# Properties predicted by machine learning (not calculations)

Task: estimate the ML-hybrid DFT (HSE06) result for Sr2(SO4)(OH)2 (C2/c).
Answer: predicted band gap Eg 7.2 eV

Q: What does ML-hybrid DFT (HSE06) give for orthorhombic CsZnScF6 (Imma)?
A: The predicted band gap Eg is 7.2 eV.

Task: estimate the ML-GW (G0W0@r2SCAN) result for rhombohedral PtSe (R-3c).
Answer: predicted band gap Eg 0.8 eV

Q: What does ML-hybrid DFT (HSE06) give for BaSI (Immm)?
A: The predicted band gap Eg is 3.3 eV.

Q: What does ML-hybrid DFT (HSE06) give for H25C29BrCl4O4 (P21)?
A: The predicted band gap Eg is 4.0 eV.

Task: estimate the ML-DD-r2SCANH with spin-orbit coupling result for tetragonal CaSeO4 (calcium selenate) (I41/a).
Answer: predicted band gap Eg 7.6 eV

Q: What does ML-QSGW give for tetragonal AgGaSe2 (silver gallium selenide) (I-42d)?
A: The predicted band gap Eg is 2.0 eV.

Task: estimate the ML-hybrid DFT (HSE06) result for orthorhombic Rb2Cu2SeS (Amm2).
Answer: predicted band gap Eg 2.7 eV

Q: What does ML-DD-RSH-CAM with spin-orbit coupling give for MgAl2GeP4 (Pc)?
A: The predicted band gap Eg is 2.3 eV.

Q: What does ML-hybrid DFT (HSE06) give for La3MgGaSe7 (P63)?
A: The predicted band gap Eg is 2.7 eV.

Q: What does ML-hybrid DFT (HSE06) give for rhombohedral BaCo3(CO3)4 (R3)?
A: The predicted band gap Eg is 4.7 eV.

Task: estimate the ML-hybrid DFT (HSE06) result for orthorhombic Ca2Ge (dicalcium germanide) (Pmc21).
Answer: predicted band gap Eg 0.7 eV

Q: What does ML-hybrid DFT (HSE06) give for triclinic CuSe6F2 (P-1)?
A: The predicted band gap Eg is 1.5 eV.

Task: estimate the ML-hybrid DFT (HSE06) result for orthorhombic GaCrTi3Se8 (Pmm2).
Answer: predicted band gap Eg 0.5 eV

Task: estimate the ML-hybrid DFT (HSE06) result for orthorhombic Eu8Ir12O25(O2) (Cmm2).
Answer: predicted band gap Eg 0.0 eV

Task: estimate the ML model of an optimally tuned hybrid with spin-orbit coupling result for rhombohedral RhSiS3 (R-3).
Answer: predicted band gap Eg 1.9 eV

Q: What does ML-hybrid DFT (HSE06) give for monoclinic Li2CeMgTe4 (P2/m)?
A: The predicted band gap Eg is 1.1 eV.

Task: estimate the ML-hybrid DFT (HSE06) result for triclinic Bi2BePtO6 (P-1).
Answer: predicted band gap Eg 2.2 eV

Task: estimate the ML-hybrid DFT (HSE06) result for rhombohedral TlCa2TaO6 (R-3m).
Answer: predicted band gap Eg 3.3 eV

Task: estimate the ML-hybrid DFT (HSE06) result for trigonal Bi2Pd3S6 (P-3m1).
Answer: predicted band gap Eg 1.0 eV

Task: estimate the ML-hybrid DFT (HSE06) result for Gd4Cr4SiO20 (I41/amd).
Answer: predicted band gap Eg 3.2 eV

Q: What does ML-hybrid DFT (HSE06) give for triclinic MnCd12As23 (P1)?
A: The predicted band gap Eg is 0.2 eV.

Q: What does ML-hybrid DFT (HSE06) give for C6H6CuIN2O (P21/c)?
A: The predicted band gap Eg is 2.1 eV.

Q: What does ML-hybrid DFT (HSE06) give for tetragonal BaGaAs (P4/nmm)?
A: The predicted band gap Eg is 0.0 eV.